Compound & Symmetry & Theory & Total (electronic + ionic) dielectric constant \\
\hline
HoNi3AsCl4O21 & C2 & ML-r2SCAN+U and HSE06 & 6.6 \\
ZrTi3Cu4S4N4 & R-3m, no. 166 & ML-DFT (r2SCAN) & 82 \\
MgAu2SnS4 & C2/c & ML-DFT (r2SCAN) & 9.7 \\
Ta6Be8Cu2Tc3Pb3O34 & C2/c & ML-r2SCAN+U, with HSE06's ε∞ & 33.1 \\
C16H17ClO4 & P-1, no. 2 & ML-DFT (r2SCAN) & 3.84 \\
BiSc(YO3)2 & R-3, no. 148 & ML-DFT (r2SCAN) & 32.2 \\
NaTa3O8 & P2_1/c, no. 14 & ML-DFT (r2SCAN) & 27.6 \\
Cd4In2O7 & P6_3/mmc, no. 194 & ML-DFT (r2SCAN) & 12.4 \\
KNaMoS4 & P2_1/m, no. 11 & ML-r2SCAN and r2SCAN+rVV10 & 8.1 \\
CsNdSiS4 & P21 & ML-r2SCAN and r2SCAN+rVV10 & 9.0 \\
Ba2ScInTe5 & Cmc21 & ML-r2SCAN+rVV10 & 15.8 \\
Ho5As2P3O20 & P6422 & ML-DFT (r2SCAN) & 9.8 \\
PaRhO4 & I4/m & ML-DFT (r2SCAN) & 19.5 \\
Nb2MoO6 & P2/c, no. 13 & ML-r2SCAN+U and PBEsol+U & 30.2 \\
Cs3V2SbO6F6 & P2/c, no. 13 & ML-DFT (r2SCAN) & 12.2 \\
Li4Cr3Ge3O12Cl & P-43n, no. 218 & ML-DFT (r2SCAN) & 6.9 \\
C4F6O6Sr & P2_1/c, no. 14 & ML-r2SCAN and r2SCAN+rVV10 & 3.97 \\
KCrO3F & P1 & ML-DFT (r2SCAN) & 5.53 \\
Na4CaNi2C2N4 & P-3m1, no. 164 & ML-DFT (r2SCAN) & 10.3 \\
YCu2O4 & I4_1/a, no. 88 & ML-r2SCAN and HSE06 & 11.6 \\
Sr8O7(O2) & P-1 & ML-DFT (r2SCAN) & 16.2 \\
CdIn4P4Te & R3m & ML-r2SCAN and r2SCAN+rVV10 & 12.7 \\
Zn5In4As4Te5 & Cmc2_1, no. 36 & ML-r2SCAN and r2SCAN+rVV10 & 12.7 \\
Mg5Se4Re2O24 & Aem2, no. 39 & ML-DFT (r2SCAN) & 5.81 \\
BaCo2GeSe4 & P2_1/c, no. 14 & ML-r2SCAN+rVV10 & 17.7 \\
Ag6TaVSe8 & P-4m2, no. 115 & ML-r2SCAN and r2SCAN+rVV10 & 5.93 \\
K5Hf2F13 & C2/m, no. 12 & ML-DFT (r2SCAN) & 6.8 \\
PtSe & P4_2/m, no. 84 & ML-DFT (r2SCAN) & 21.1 \\
KTlGa2S4 & C2/c, no. 15 & ML-HSEsol & 17.7 \\
Sm3GaO6 & Cmc21 & ML-DFT (r2SCAN) & 13.8 \\
Na6CuSi2O8 & P-1 & ML-r2SCAN and HSE06 & 6.27 \\
ZnCd3Se4 & Pmn2_1, no. 31 & ML-r2SCAN and r2SCAN+rVV10 & 9.7 \\